Machine-learning estimates, not calculations

We ran surrogate r2SCAN+rVV10 on Rh(111) on MoO2(100) (tugarinovite structure) (remark: this method has passed no lab check, and failed one on pairs that react) and found that its interfacial work of separation is 2.1 J m-2. We ran surrogate r2SCAN+rVV10 on a cubic CoGa (110)/tetragonal Ir3Si (110) junction and found that its interfacial work of separation is 4.3 J m-2. When a hexagonal Ta5N6 (0001)/rhombohedral Ga2O3 (0001) junction is calculated with surrogate r2SCAN+rVV10 (remark: this method failed a lab check: work of separation), the interfacial work of separation is 4.4 J m-2. We ran surrogate r2SCAN+rVV10 on a bcc Nb (110)/delafossite PtCoO2 (01-12) junction and found that its interfacial work of separation is 4.1 J m-2.